| crystal | symmetry | case | theory | remark | result |
|---|---|---|---|---|---|
| Cu3Ge5P6 | I-43m | P on Cu's site | ML-DD-RSH-CAM | further charges may be stable | charge-state transition level (+/0) referenced to the VBM 0.59 eV |
| Bi2InSe4Cl | C2/m, monoclinic | (20-3) facet, from the bulk band edges | ML-r2SCAN+rVV10 | - | ionization potential (IP) 6.32 eV |
| Pb (001) in contact with PdSi (011) | - | - | ML-r2SCAN+rVV10 | this method failed a lab check | W_sep 1.31 J m-2 |
| F-43m YNiBi(100) on Fm-3m KCl(100) | - | - | ML-r2SCAN+rVV10 with HSE06 band edges | - | valence band offset (YNiBi relative to KCl) 5.82 eV |
| SrV2B2O9 | I4/mmm | - | ML-HSE | - | formation energy from the elements -2.53 eV atom⁻¹ |
| Na4TiO4 (sodium orthotitanate) | Cmcm, orthorhombic | - | ML-r²SCAN | - | electron effective mass 0.57 m_e |
| monolayer α-In2Se3 (tetrahedral In down) on Al(110) | - | - | ML-r2SCAN+rVV10 | - | work of adhesion W_adh for rigid separation 0.71 J m-2 |
| Sr2GeZn2 | Immm, orthorhombic | - | ML-r²SCAN | - | Drude plasma frequency 3.50 eV |
| cubic GaN (110) with a ScAlN2 (100) [wurtzite (11-20)] overlayer | - | - | ML-r2SCAN+rVV10 with HSE06 band edges | - | valence band offset (ScAlN2 relative to GaN) 0.07 eV |
| Ni4ZnSi | C2/m, monoclinic | (21-1) facet | ML-r²SCAN | - | specific surface energy 1.80 J m-2 |
| Li2Ba2Nb4O13 | P63, hexagonal | - | ML-HSE | - | estimated electronic band gap 4.42 eV |
| In3Ga | Fm-3m | Ga and In on each other's sites, charge: 0 | ML-r²SCAN | - | site-exchange energy for two neighboring atoms 0.05 eV |
| IrSiPt6 | Cmcm, orthorhombic | - | ML-GGA-PBEsol | - | elastic shear modulus 68 GPa |
| CrTa2O5N | P1, triclinic | - | ML-r2SCAN+U and HSE06 | - | high-frequency dielectric constant ε_∞ 5.54 |
| Sb3Au | Pm-3n, cubic | (310) facet | ML-r²SCAN | - | specific surface energy 0.38 J m-2 |
| a-HfO2/Sn3Sb interface | - | - | ML-r²SCAN | a learned potential made the glass; this method failed a lab check | EWF 4.31 eV |
| Ba7PrCo25Sn2S33 | P4/n, tetragonal | Co-site Ni (Ni_Co) | ML-HSE | further charges may be stable; 4f levels left out | charge-state transition level (+/0) referenced to the VBM 0.27 eV |
| PaGa3 | Pm-3m | (111) surface | ML-r²SCAN | - | energy of adsorption of CO (r²SCAN meta-GGA) -1.25 eV |
| Ta2V2Mo3 | C2/m, monoclinic | - | ML-r²SCAN | - | Drude plasma frequency 5.61 eV |
| Rh(111) on RhSi(110) (FeSi structure) | - | - | ML-r2SCAN+rVV10 | this method failed a lab check | W_sep 4.14 J m-2 |
| amorphous Si77Sc23 oxide | - | - | ML-r²SCAN | a learned potential made the glass | estimated electronic band gap taking tail states into account 4.41 eV |
| TiIr/AlGaSb2 (110) | - | - | ML-r2SCAN with HSE06 band edges | this method failed a lab check | n-SBH 0.37 eV |
| amorphous Mo69Si31 oxynitride with 31% N | - | - | ML-r2SCAN with HSE06's shift | a learned potential made the glass; this method failed a lab check | estimated Tauc-plot optical bandgap 3.27 eV |
| a-ZrO2/crystalline Cr3Ir interface | - | - | ML-r²SCAN | a learned potential made the glass | work of adhesion W_ad for rigid separation 3.24 J m-2 |